Estimated by a model fitted to DFT

At the ML-r²SCAN+rVV10 level, copper(111) [Fm-3m]/sodium telluride (111) [Fm-3m] (remark: this method failed a lab check: work of separation) shows a work of separation of 0.65 J/m². At the ML-r²SCAN+rVV10 level, F-43m InSb(110) on P212121 BeO2H2(001) shows a work of separation of 0.34 J/m². At the ML-r²SCAN+rVV10 level, Ta4N5(001) [I4/m]/iron(111) [Im-3m] shows a work of separation of 2.9 J/m². At the ML-r²SCAN+rVV10 level, sodium sulfide (111) [Fm-3m]/barium stannate (110) [Pm-3m] shows a work of separation of 0.56 J/m². At the ML-r²SCAN+rVV10 level, HfIr3(100) [Pm-3m]/antimony trisulfide (101) [Pnma] (remark: this method failed a lab check: work of separation) shows a work of separation of 3.37 J/m². According to ML-r²SCAN+rVV10, nickel germanide (001) [Pnma]/HgIn(01-12) [R-3m] has a work of separation of 1.7 J/m². According to ML-r²SCAN+rVV10, Mo3Ge(111) [Pm-3n]/SrMg2N2(0001) [P-3m1] (remark: this method failed a lab check: work of separation) has a work of separation of 2.72 J/m². According to ML-r²SCAN+rVV10, dimolybdenum nitride (101) [I41/amd]/Pd7Se4(010) [P21212] has a work of separation of 3.98 J/m². At the ML-r²SCAN+rVV10 level, barium hexafluorogermanate (11-20) [R-3m]/yttrium nitride (100) [Fm-3m] shows a work of separation of 0.77 J/m². According to ML-r²SCAN+rVV10, Fd-3m Ti2C(111) on Pm-3m LaPd3(111) has a work of separation of 3.85 J/m². According to ML-r²SCAN+rVV10, diiridium phosphide (110) [Fm-3m]/magnesium aluminate (110) [Fd-3m] (remark: this method failed a lab check: work of separation) has a work of separation of 1.48 J/m². At the ML-r²SCAN+rVV10 level, Im-3m Mo(111) on Pmn21 Cu2MgSiSe4(010) (remark: this method failed a lab check: work of separation) shows a work of separation of 2.21 J/m². At the ML-r²SCAN+rVV10 level, LaPd3(111) [Pm-3m]/thorium(111) [Fm-3m] shows a work of separation of 2.67 J/m². According to ML-r²SCAN+rVV10, I4/mmm Ca4As2O(001) on F-43m Li2AgSb(100) has a work of separation of 1.27 J/m². According to ML-r²SCAN+rVV10, Ru5Si3(010) [Pbam]/PaAs2(001) [P4/nmm] has a work of separation of 2.94 J/m². According to ML-r²SCAN+rVV10, PrHg(100) [Pm-3m]/Ta2AlC(0001) [P63/mmc] has a work of separation of 3.16 J/m². According to ML-r²SCAN+rVV10, R-3c LaCuO3(01-12) on P-3m1 CaI2(0001) (remark: this method failed a lab check: work of separation) has a work of separation of 0.32 J/m². At the ML-r²SCAN+rVV10 level, Fm-3m HfB12(110) on Cmcm ScGe(001) shows a work of separation of 3.14 J/m². At the ML-r²SCAN+rVV10 level, tetrairon nitride (100) [Pm-3m]/lanthanum tristannide (100) [Pm-3m] shows a work of separation of 3.08 J/m². According to ML-r²SCAN+rVV10, vanadium monoboride (010) [Cmcm]/germanium telluride (111) [Fm-3m] (remark: this method failed a lab check: work of separation) has a work of separation of 2.75 J/m². At the ML-r²SCAN+rVV10 level, barium zinc fluoride (110) [Cmc21]/barium ditelluride (101) [I4/mcm] shows a work of separation of 0.82 J/m². At the ML-r²SCAN+rVV10 level, Fd-3m MgSc2S4(110) on Fm-3m LiCl(100) shows a work of separation of 0.34 J/m². According to ML-r²SCAN+rVV10, calcium fluoride (110) [Fm-3m]/beryllium sulfide (110) [F-43m] has a work of separation of 0.78 J/m². At the ML-r²SCAN+rVV10 level, PtSb(10-10) [P63/mmc]/sodium(110) [Im-3m] shows a work of separation of 1.35 J/m². At the ML-r²SCAN+rVV10 level, barium telluride (100) [Fm-3m]/tellurium trioxide (01-12) [R-3c] shows a work of separation of 2.1 J/m². According to ML-r²SCAN+rVV10, Nb5N6(10-10) [P63/mcm]/Cu3Al(001) [Pmmn] has a work of separation of 2.96 J/m². According to ML-r²SCAN+rVV10, aluminum phosphide (110) [F-43m]/strontium stannate (001) [Pnma] has a work of separation of 2.15 J/m². According to ML-r²SCAN+rVV10, rhenium(0001) in contact with lithium phosphate (110) (remark: this method failed a lab check: a work of adhesion's change between two substrates) has a work of separation of 0.67 J/m². At the ML-r²SCAN+rVV10 level, lanthanum dihydride (111) [Fm-3m]/PtCoO2(01-12) [R-3m] shows a work of separation of 2.73 J/m². At the ML-r²SCAN+rVV10 level, titanium aluminide (101) [P4/mmm]/ruthenium diboride (001) [Pmmn] shows a work of separation of 4.65 J/m². According to ML-r²SCAN+rVV10, niobium phosphide (001) [I41md]/lead selenide (100) [Fm-3m] (remark: this method failed a lab check: work of separation) has a work of separation of 2.28 J/m². At the ML-r²SCAN+rVV10 level, ZrIr3(110) [Pm-3m]/InGaO3(11-20) [P63/mmc] (remark: this method failed a lab check: work of separation) shows a work of separation of 2.58 J/m².